InAuSeTe (space group Cmme)
functional: ML-DFT (r2SCAN)
estimated band gap: 1.14 eV

GaNbO4 (space group Cmmm)
functional: ML-hybrid DFT (HSE06)
estimated band gap: 2.91 eV

BaSc2Si3O10 (space group P21/m), Zr on Sc's site
functional: ML-r²SCAN with HSE06 band edges
remark: further charges may be stable
transition level above valence band (+1/0): 5.49 eV

Lu6ZnHg2O12 (space group R3m)
functional: ML-DFT (r2SCAN)
remark: without LO-TO splitting
highest zone-center phonon: 652 cm-1

Fe(110) on Sr-ended SrZrO3(101) (orthorhombic perovskite structure)
functional: ML-r²SCAN+rVV10
remark: this method failed a lab check
work of separation: 1.33 J/m²

P63/mmc Ru2B3(10-10) on P63/mmc MoSe2(0001)
functional: ML-r²SCAN+rVV10
remark: this method failed a lab check
work of separation: 0.81 J/m²

orthorhombic GeF2 (101) contacted by hexagonal Zr (0001)
functional: ML-r²SCAN+rVV10 with HSE06 band edges
remark: this method failed a lab check
electron barrier: 2.12 eV

Mg6Mo3Pb3N26 (space group P4_2/mbc)
functional: ML-DFT (r2SCAN)
estimated band gap: 1.26 eV

F-43m ScAuSn(110) on Fm-3m BaO(100)
functional: ML-r²SCAN+rVV10 with HSE06 band edges
valence offset (film less substrate): 2.98 eV

CuCd2BiS4 (space group I-42m), (001)-oriented surface, from the bulk band edges
functional: ML-DFT (r2SCAN)
ionization potential: 4.89 eV

CaZrGeO5 (space group P-1), N_O
functional: ML-hybrid DFT (HSE06)
remark: further charges may be stable
transition level above valence band (0/-1): 2.29 eV

single-layer PtTe2 supported on Cd (0001)
functional: ML-r²SCAN+rVV10 with HSE06 band edges
remark: this method failed a lab check
electron barrier: 0.54 eV